Surrogate-model predictions

## Pnma TiB(001)/P-6m2 ZrTe(10-10)
estimated r2SCAN+rVV10 results
ideal work of separation (W_sep): 1.56 J m⁻²

## P21/c Pd7Se2(001)/P3121 BeF2(10-10)
estimated r2SCAN+rVV10 results
remark: this method failed a lab check: work of separation
ideal work of separation (W_sep): 0.48 J m⁻²

## Pm-3m YPt3(110)/Ibam Na3AgO2(110)
estimated r2SCAN+rVV10 results
remark: this method failed a lab check: work of separation
ideal work of separation (W_sep): 1.54 J m⁻²

## Fddd TiSi2(001)/P63/mmc Ti2GaC(0001)
estimated r2SCAN+rVV10 results
ideal work of separation (W_sep): 4.32 J m⁻²

## C2/m CoGe(001) on I-42m Cu2CdSiTe4(001)
estimated r2SCAN+rVV10 results
remark: this method failed a lab check: work of separation
ideal work of separation (W_sep): 1.58 J m⁻²

## I41/amd TiO2(112) on Fm-3m NiO(100)
estimated r2SCAN+rVV10 results
ideal work of separation (W_sep): 0.88 J m⁻²

## P-62m Pd2Si(0001)/P42/m La2Pd2O5(100)
estimated r2SCAN+rVV10 results
remark: this method failed a lab check: work of separation
ideal work of separation (W_sep): 1.56 J m⁻²

## Ce(001) on Al2O3(0001) (corundum structure)
estimated r2SCAN+rVV10 results
remark: this method failed a lab check: a work of adhesion's change between two substrates
separation work: 1.87 J m⁻²

## Pm-3n Mo3Si(110)/Fm-3m Rb2PtCl6(110)
estimated r2SCAN+rVV10 results
remark: this method failed a lab check: work of separation
ideal work of separation (W_sep): 1.93 J m⁻²

## Im-3m Ta(110) on I4/m Zr5Te4(110)
estimated r2SCAN+rVV10 results
ideal work of separation (W_sep): 2.11 J m⁻²

## film of In(101) on O-terminated PdCoO2(0001)
estimated r2SCAN+rVV10 results
remark: this method has passed no lab check, and failed one on pairs that react
separation work: 2.75 J m⁻²

## R-3 ScCl3(0001)/P63/mmc WSe2(0001)
estimated r2SCAN+rVV10 results
ideal work of separation (W_sep): 0.22 J m⁻²